Estimated by a model fitted to DFT

{"formula": "monoclinic Ba2Bi2O5 (10-1)/trigonal BaMg2P2 (0001) junction", "xc": "estimated r2SCAN+rVV10", "work of separation (WoS) [J/m^2]": 1}
{"formula": "cubic Cu3NbS4 (110)/cubic TlBr (110) junction", "xc": "estimated r2SCAN+rVV10", "work of separation (WoS) [J/m^2]": 0.6}
{"formula": "cubic HfC (100)/tetragonal Sn (101) junction", "xc": "estimated r2SCAN+rVV10", "work of separation (WoS) [J/m^2]": 1.5}
{"formula": "orthorhombic InBr (010)/anti-Ruddlesden–Popper Ca4Bi2O (001) junction", "xc": "estimated r2SCAN+rVV10", "work of separation (WoS) [J/m^2]": 0.6}
{"formula": "cubic V3Sn (100)/orthorhombic V6Si5 (010) junction", "xc": "estimated r2SCAN+rVV10", "work of separation (WoS) [J/m^2]": 4.7}
{"formula": "tetragonal CaO2 (001)/trirutile MgSb2O6 (100) junction", "xc": "estimated r2SCAN+rVV10", "work of separation (WoS) [J/m^2]": 0.6}
{"formula": "I41md NbAs(103) on P-6m2 MoC(10-10)", "xc": "estimated r2SCAN+rVV10", "work of separation (WoS) [J/m^2]": 2.4}
{"formula": "P63/mmc Ta2AlC(0001) on P-421c Pd4Se(001)", "xc": "estimated r2SCAN+rVV10", "work of separation (WoS) [J/m^2]": 5.3}
{"formula": "tetragonal Sn (110)/CdSb-type ZnAs (001) junction", "xc": "estimated r2SCAN+rVV10", "remark": "this method failed a lab check: work of separation", "work of separation (WoS) [J/m^2]": 0.9}
{"formula": "P42/nmc Nb4O5(100) on Cmc21 Sr2Nb2O7(010)", "xc": "estimated r2SCAN+rVV10", "remark": "this method failed a lab check: work of separation", "work of separation (WoS) [J/m^2]": 1.9}
{"formula": "hexagonal Co (10-10)/orthorhombic Ba2ZnBi2 (010) junction", "xc": "estimated r2SCAN+rVV10", "remark": "this method failed a lab check: work of separation", "work of separation (WoS) [J/m^2]": 1.4}
{"formula": "anti-ThCr2Si2-type Gd2BiO2 (103)/monoclinic Ga4GeO8 (20-1) junction", "xc": "estimated r2SCAN+rVV10", "remark": "this method failed a lab check: work of separation", "work of separation (WoS) [J/m^2]": 1}